Estimated by a model fitted to DFT

## Ga2O3 (C2/m), +1 state of Pd interstitial, β-phase
ML-HSE06 results
migration barrier: 0.23 eV

## CuAu-I ordered InGaAs2, substitutional rhenium on the indium sublattice paired with scandium substituting for gallium, an ordered alloy
ML-estimated HSE06 results
remark: shallow levels aren't counted
transition level above valence band (+2/+1): 0.12 eV

## bixbyite In2O3, Mg_In-In_i pair
ML-HSE06 results
complex binding energy, Mg_In(-1) + In_i(+3) → Mg_In–In_i(+2): 2.6 eV

## HfSiO4 (I41/amd), complex of Cd substituting for Si and an extra, interstitial Na atom
ML-predicted HSE06 results
remark: shallow levels aren't counted
ε(0/-1) − E_V: 1.41 eV

## cubic BN, complex of C in place of one B atom and an extra, interstitial Li atom
ML-HSE06 results
remark: shallow levels aren't counted
transition level above valence band (0/-2): 5.77 eV

## α-quartz SiO2, I in place of one O atom beside C at an O site
surrogate HSE06 results
fixed-charge binding energy (q = 0): 2.45 eV

## hexagonal La2O3, P_O-Te_O complex
ML-predicted HSE06 results
binding energy (positive if they attract) (P_O(+7) + Te_O(+1) → P_O–Te_O(+8)): 0.46 eV

## rutile GeO2, F_i defect paired with one Sc atom in place of a host Ge atom at nearest-neighbour distance
surrogate HSE06 results
stabilization energy of the pair in Sc_Ge(-1) + F_i(-1) → Sc_Ge–F_i(-2): 0.21 eV

## β-Si3N4 (P63/m), C on N's site next to S on N's site
estimated HSE06 results
remark: shallow levels aren't counted
transition level above valence band (0/-2): 5.04 eV

## tetragonal SrTiO3, Ga_Sr-V_O pair
ML-predicted HSE06 results
remark: shallow levels aren't counted
+3/+1 thermodynamic level (from VBM): 3.12 eV

## fluorite CaF2, Nb substituting for Ca directly beside a single H interstitial
ML-HSE06 results
binding energy evaluated at the conduction band's bottom: 0.04 eV

## monoclinic HfO2 (P21/c), Se_O substitution next to silicon on the hafnium site
ML-HSE06 results
remark: shallow levels aren't counted
transition level above valence band (+6/+4): 0.68 eV

## monoclinic ZrO2, first-neighbour pair formed by Hf occupying one Zr site and a single Ca atom replacing Zr
ML-estimated HSE06 results
complex binding energy with E_F at mid-gap: 0.02 eV

## C (Fd-3m), Bi on C's site next to interstitial Na
ML-predicted HSE06 results
remark: shallow levels aren't counted
transition level above valence band (+1/0): 2.56 eV

## crystalline InGaZnO4, with Ga and Zn ordered in rows, nearest-neighbor pair of O on the In site and Fe substituting for In
ML-HSE06 results
remark: shallow levels aren't counted
(+2/+1) level measured from the valence band maximum: 0.59 eV

## GaSb-I, C_i-Fe_i pair
surrogate HSE06 results
stabilization energy of the pair in C_i(0) + Fe_i(0) → C_i–Fe_i(0): 0.63 eV

## zinc-blende ZnS, nearest-neighbor pair of an O_i interstitial and Mn on the Zn site
estimated HSE06 results
binding energy (attraction positive) for Mn_Zn(0) + O_i(0) → Mn_Zn–O_i(0): 0.34 eV

## zinc-blende AlAs (F-43m), Cl_As substitution next to a C interstitial
surrogate HSE06 results
binding energy of the pair in charge state -1: 1.96 eV

## bulk 2H-MoS2, nearest-neighbor pair of substitutional La on the Mo sublattice and F substituting for S
ML-predicted HSE06 results
binding energy for E_F pinned at the valence band's top: 1.33 eV

## wurtzite GaN, N_i interstitial beside an extra, interstitial K atom
surrogate HSE06 results
neutral complex dissociation energy: 1.79 eV

## cubic Sc2O3, missing oxygen atom beside an Ag_Sc substitution
surrogate HSE06 results
complex binding energy for total charge 0: 2.01 eV

## Hf0.5Zr0.5O2 in hafnia's polar orthorhombic form, with Hf and Zr in alternate (001) planes, Re_Zr-Li_i pair
ML-predicted HSE06 results
remark: shallow levels aren't counted
+4/+3 charge-state transition energy above the VBM: 2.44 eV

## silicon, S substituting for Si paired with an extra, interstitial Ni atom
estimated HSE06 results
remark: shallow levels aren't counted
ε(+2/+1) referenced to the valence band edge: 0.39 eV

## cuprite (Cu2O), Cl_O-Li_i pair
ML-predicted HSE06 results
binding energy for Cl_O(+1) + Li_i(+1) → Cl_O–Li_i(+2): -0.35 eV

## Si2N2O (Cmc21), fluorine substituting for oxygen next to a Na_Si substitution
ML-predicted HSE06 results
binding energy (positive if they attract) (F_O(+1) + Na_Si(-1) → F_O–Na_Si(0)): 2.75 eV

## MgO (Fm-3m), As occupying one O site in the first coordination shell of a single Cd atom replacing Mg
ML-estimated HSE06 results
remark: shallow levels aren't counted
(0/-1) level measured from the valence band maximum: 3.05 eV

## 4H-SiC, single B atom replacing C paired with a single F interstitial at nearest-neighbour distance
ML-HSE06 results
binding energy (attraction positive) for B_C(-1) + F_i(+1) → B_C–F_i(0): 1.9 eV

## TiO2, interstitially diffusing Fe in the 0 charge state, anatase
surrogate HSE06 results
hopping barrier for long-range diffusion: 0.74 eV

## alpha-Al2O3, Ga replacing an O atom next to Y substituting for Al
ML-predicted HSE06 results
remark: shallow levels aren't counted
energy of the 0/-1 transition above the valence band top: 4.3 eV

## zinc-blende GaAs (F-43m), complex of interstitial vanadium and interstitial vanadium
estimated HSE06 results
remark: shallow levels aren't counted
(+/0) level relative to the valence band maximum: 0.99 eV

## LaAlO3, +4 state of interstitial Hf atoms, rhombohedral
ML-r2SCAN results
long-range migration barrier: 3.28 eV

## rutile SnO2, 1NN complex of one Ba atom in place of a host Sn atom with Ni at an interstitial site
ML-predicted HSE06 results
remark: shallow levels aren't counted
ε(+1/0) above the valence band maximum: 1.03 eV